# Properties predicted by machine learning for known or invented materials

With ML-r²SCAN, we obtain for DyMgSn [P-62m] a room-temperature resistivity of 51 micro-ohm cm.
With ML-r²SCAN, we obtain for Fe<sub>6</sub>TiTaSi<sub>7</sub> [Cm] a room-temperature resistivity of 107 micro-ohm cm.
With ML-r²SCAN, we obtain for Pt<sub>5</sub>MgSi [P4/mmm] a room-temperature resistivity of 14.4 micro-ohm cm.
With ML-r²SCAN, we obtain for InLa<sub>4</sub>O<sub>3</sub> [P6<sub>3</sub>/mmc] a room-temperature resistivity of 90 micro-ohm cm.
Calculations on PtNbTa<sub>3</sub> [P1] with ML-r²SCAN yield a room-temperature resistivity of 47 micro-ohm cm.
Calculations on AlLa [Cmcm] with ML-r²SCAN yield a room-temperature resistivity of 54 micro-ohm cm.
Calculations on Sn<sub>2</sub>PdHf<sub>6</sub> [P-62m] with ML-r²SCAN yield a room-temperature resistivity of 44.0 micro-ohm cm.
With ML-r²SCAN, we obtain for Pt<sub>3</sub>NiSi<sub>4</sub> [P2<sub>1</sub>/m] a room-temperature resistivity of 22.4 micro-ohm cm.
Calculations on LaIrGaN [P4/nmm] with ML-r²SCAN yield a room-temperature resistivity of 36.2 micro-ohm cm.
With ML-r²SCAN, we obtain for TaHf [Pm-3m] a room-temperature resistivity of 32.7 micro-ohm cm.
Calculations on GaBe<sub>2</sub>Ta<sub>3</sub>O [Fd-3m] with ML-r²SCAN yield a room-temperature resistivity of 105 micro-ohm cm.
With ML-r²SCAN, we obtain for CuCoY [Pnma] a room-temperature resistivity of 50 micro-ohm cm.
Calculations on Mg<sub>2</sub>Sr<sub>5</sub>Ba<sub>5</sub> [C2/m] with ML-r²SCAN yield a room-temperature resistivity of 82 micro-ohm cm.
With ML-PBEsol + spin-orbit coupling, we obtain for SnAgMg<sub>6</sub> [P-6m2] a room-temperature resistivity of 14.9 micro-ohm cm.
With ML-r²SCAN, we obtain for HfNiAl [Pnma] a room-temperature resistivity of 48 micro-ohm cm.
With ML-PBEsol + spin-orbit coupling, we obtain for NiHf<sub>2</sub>Sb<sub>3</sub> [P-4m2] a room-temperature resistivity of 43.0 micro-ohm cm.